# Values estimated by a neural network

Au6Fe8RhV6 in Pmm2 by ML-DFT-r2SCAN → P(E_F) -28 %